These calculated values have been blurred a little, so none is exact

| formula | space group | case | method | result |
|---|---|---|---|---|
| ordered Hf0.5Zr0.5O2 | Pc | Y_Hf–F_O, ordered mixed crystal | approximate HSE06 | E_bind for EF at midgap (energy cost of separating the pair) 0.79 eV |
| elemental silicon | - | H_i–V_Si | approximate HSE06 | E_bind for neutral pair from neutral constituents (energy cost of separating the pair) 2.42 eV |
| 4H-carborundum | - | defect pair of vanadium replacing silicon and germanium replacing silicon | approximate HSE06 | E_bind for Ge_Si^{0} + vanadium_Si^{0} ⇌ (Ge_Si–vanadium_Si)^{0} (energy cost of separating the pair) -0.19 eV |
| monoclinic HfO2 | P21/c | C on O's site next to Ti on Hf's site | approximate HSE06 | E_bind for neutral pair from neutral constituents (energy cost of separating the pair) 1.19 eV |
| gallium(III) nitride | - | Mg_Ga–Be_Ga | approximate HSE06 | E_bind for Be_Ga^{0} + Mg_Ga^{-} ⇌ (Be_Ga–Mg_Ga)^{-} (energy cost of separating the pair) 0.05 eV |
| α-aluminium oxide | - | Ga_Al–Ga_Al | approximate HSE06 | E_bind for neutral pair from neutral constituents (energy cost of separating the pair) 0.37 eV |